Estimates, from a fitted model

Answer: the room-temperature ML-estimated refractive index n of Ti2CrAgS6 is 3.4.
Answer: the room-temperature ML-estimated refractive index n of Ta0.42Nb0.58BO4 is 2.3.
Answer: the room-temperature ML-estimated refractive index n of Ca4Ga6TeO12 [I-43m] is 1.8.